# Surrogate-model predictions for possibly hypothetical materials (not first-principles results)

We ran ML-DFT-r2SCAN on Cs1 F6 Hf1 Na1 (space group P-31c, #163) and found that its effective mass (holes) is 24.1 m_0.

When Co1 F4 Zn1 (space group C2/c, #15) is calculated with ML-r2SCAN+U+rVV10, the effective mass (holes) is 17.9 m_0.

We ran ML-r2SCAN+rVV10 on AsPH38C22N8O8 (space group P1, #1) and found that its effective mass (holes) is 11.8 m_0.

When Mo1 O16 Pb4 W3 (space group P1, #1) is calculated with ML-DFT-r2SCAN, the effective mass (holes) is 2.65 m_0.

When Cd1 Cl6 Er1 Rb1 (space group P312, #149) is calculated with ML-r2SCAN+rVV10, the effective mass (holes) is 9.4 m_0.

We ran ML-r2SCAN+U on Cs(WO2)2(Si2O4)2(OH)·H2O (space group P2_1/m, #11) and found that its effective mass (holes) is 7.6 m_0.

When La3BiSe6 (space group Cmc21) is calculated with ML-r2SCAN+rVV10, the effective mass (holes) is 1.62 m_0.

We ran ML-r2SCAN+rVV10 on Hf1 O5 Sn3 (space group P2/m, #10) and found that its effective mass (holes) is 0.90 m_0.